Surrogate-model predictions

compound  case  method  result
monoclinic HfO2  extra N atom between lattice sites paired with an extra Be atom between lattice sites at nearest-neighbour distance  ML-HSE06  binding energy (attraction positive) for Be_i(+2) + N_i(-3) → Be_i–N_i(-1) 2.75 eV
4H-SiC  As_C-Sn_C pair  ML-predicted HSE06  binding energy for As_C(+1) + Sn_C(0) → As_C–Sn_C(+1) -0.35 eV